Surrogate-model predictions for materials that may not exist (not simulated directly):

Ca2Ru2O7 (Fd-3m), (100) surface / ML-DFT-r2SCAN / r2SCAN E_ad(CO): -1.26 eV
amorphous tin strontium oxynitride (Sr/(Sn+Sr) = 0.24, N/(N+O) = 0.13) / ML-r2SCAN+rVV10 (remark: a learned potential made the glass) / mass density (ρ): 6.00 g cm⁻³
NaO₂Tm (C2/c), Nb_Tm defect, in the growth that favours it most / ML-r2SCAN with HSE06 band edges (remark: further charges may be stable) / defect formation enthalpy with the Fermi energy at midgap: 0.12 eV
P-3m1 SiTe2(0001) on Fm-3m Au(111) / ML-r2SCAN+rVV10 (remark: this method failed a lab check) / W_sep: 1.02 J/m^2
Au (Fm-3m), dilute W solute / ML-DFT-r2SCAN / ΔH_sol (elemental solute reference): 2.44 eV
amorphous Al36Ba32Sr32 oxynitride with 32% N / ML-r2SCAN+rVV10 (remark: a learned potential made the glass) / per-atom formation energy: -2.38 eV/atom
GeO₂Rb₂S (C2/c) / ML-DFT-r2SCAN / E_form: -1.67 eV/atom
CuHgITe(001) surface (Pmma) / ML-r2SCAN+rVV10 / ionization energy: 5.27 eV
R-3m GeSb2Te4(0001) on Fd-3m Si(110), fit 2 / ML-r2SCAN+rVV10 with HSE06 band edges / valence band step from the substrate to the film: 0.47 eV
amorphous silicon tantalum scandium oxynitride (Ta/(Si+Ta+Sc) = 0.08, Sc/(Si+Ta+Sc) = 0.05, N/(N+O) = 0.1) / ML-DFT-r2SCAN (remark: a learned potential made the glass) / estimated electronic gap counting tail states: 3.33 eV
AgK₂SbTe₃(100) surface (P2₁3) / ML-r2SCAN+rVV10 / specific surface energy: 0.27 J/m^2
interface between TiRu and ZnO (0001) / ML-r2SCAN with HSE06 band edges (remark: this method failed a lab check) / barrier height Φ_Bn: -0.70 eV